C₁₇H₁₃NO₄Ti (P2₁) by ML-r2SCAN meta-GGA => m_e* 11.0 m₀